| Crystal | Space group | Method | Optical reflectivity R at 650 nm [%] |
|---|---|---|---|
| rhombohedral Ti<sub>2</sub>Ta<sub>5</sub>W<sub>2</sub>Hg<sub>2</sub>B<sub>16</sub> | R-3m | ML-r²SCAN | 56.3 |
| cubic scandium cobalt palladium silicide (ScCoPdSi) | F-43m | ML-r²SCAN | 49.2 |
| IrTe2 | C2/m | ML-r²SCAN | 47.3 |
| tetragonal intermetallic ZrMo | P4/nmm | ML-r²SCAN | 59.6 |
| tetragonal intermetallic Ti<sub>2</sub>NbCo | P4/mmm | ML-r²SCAN | 58.9 |
| tetragonal intermetallic CaAu<sub>2</sub>Ru<sub>4</sub> | I4/mmm | ML-r²SCAN | 64.8 |
| SrYNi2P2 | P-3m1 | ML-r²SCAN | 48.5 |
| hexagonal lanthanum rhodium gallium arsenide (La<sub>3</sub>RhGa<sub>3</sub>As<sub>2</sub>) | P-62m | ML-r²SCAN | 50.2 |
| hexagonal titanium niobium gallium carbide (TiNbGaC) | P-6m2 | ML-r²SCAN | 48.8 |
| LaPd2GeSb | P4/nmm | ML-r²SCAN | 47.8 |
| tetragonal La<sub>2</sub>AsGe<sub>2</sub> | P4/mbm | ML-r²SCAN | 52.5 |
| cubic intermetallic Mg<sub>2</sub>ZrScZn<sub>21</sub> | F-43m | ML-r²SCAN | 64.4 |
| tetragonal Ti<sub>2</sub>Fe<sub>3</sub>Co<sub>6</sub>NiSb<sub>12</sub> | I4mm | ML-r²SCAN | 50.5 |
| tetragonal Te<sub>3</sub>PRh | I4<sub>1</sub>/amd | ML-r²SCAN+rVV10 | 51.3 |
| BaLa2Ru | R3m | ML-r²SCAN | 50.6 |
| orthorhombic lanthanum monosilicide | Cmcm | ML-r²SCAN | 46.5 |
| GaCo2Sn | P-6m2 | ML-r²SCAN | 53.0 |
| cubic intermetallic Mn<sub>2</sub>CoSn | F-43m | ML-r²SCAN | 47.9 |
| rhombohedral CaLa<sub>8</sub>Cu<sub>28</sub>Ag<sub>8</sub>Mo<sub>3</sub> | R-3m | ML-r²SCAN | 63.7 |
| tetragonal intermetallic InCu<sub>2</sub>GaAl<sub>2</sub> | P4/mmm | ML-r²SCAN | 66.1 |
| monoclinic niobium molybdenum sulfide (Nb<sub>2</sub>MoS<sub>6</sub>) | C2/m | ML-r²SCAN+rVV10 | 40.2 |
| tetragonal intermetallic Y<sub>2</sub>Zn<sub>3</sub>IrRu<sub>3</sub> | I-4m2 | ML-r²SCAN | 61.5 |
| orthorhombic thorium nickel germanide (Th<sub>3</sub>Ni<sub>4</sub>Ge<sub>4</sub>) | Immm | ML-r²SCAN | 47.6 |
| La8GaSn2 | Immm | ML-r²SCAN | 61.1 |